Approximate values: calculated results with some random noise added.

The entry for Ga(i) diffusion in wurtzite beryllium monoxide (triply positive) records the approximate r²SCAN three-dimensional diffusion barrier (upper limit) as 2.87 eV.
Turning to Sn substituting for Al, Ga or In at the In0.5Al0.5P/In0.5Ga0.5P(001) interface (1.55×10¹⁴ cm⁻²), the approximate r²SCAN E_seg (relative to bulk In0.5Ga0.5P) amounts to 0.06 eV.
Result for a substitutional magnesium impurity at the zirconium site next to the oxygen vacancy in m-zirconium(IV) oxide, approximate r²SCAN level, ΔE relative to the closest pair (lowest found, q = 0, d = 4.31 Å): 0.9 eV.
System: the In0.25Ga0.75As/GaAs(001) heterojunction with an interfacial P_As defect (0.78×10¹⁴ cm⁻²); functional: approximate r²SCAN; band offset shift (In0.25Ga0.75As − GaAs): about -0.02 eV.
The approximate HSE06 result for the ΔEm for 3D migration of Zn(i) diffusion in diamond-cubic germanium (net charge 0) (remark: At the lowest form or the saddle a carrier is only weakly bound, and spreads over much of the supercell) is 0.84 eV.
